Estimated by a model fitted to DFT

Crystal	Symmetry	System	Method	Result
HfO2	Pca2_1, No. 29	Ca_Hf-Zr_Hf	estimated HSE06	binding energy (positive if they attract) (Ca_Hf(0) + Zr_Hf(0) → Ca_Hf–Zr_Hf(0)) 0.07 eV
sapphire (Al2O3)	-	Br_O-V_Al	estimated HSE06	binding energy (positive if they attract) (Br_O(+1) + v_Al(+2) → Br_O–v_Al(+3)) 2.91 eV